interface between amorphous Ga0.5Si0.5O1.27N0.32 and indium phosphide
functional: ML-r²SCAN with hybrid band edges
remark: a learned potential made the glass; this method failed a lab check
conduction band discontinuity (barrier for electrons): 2.11 eV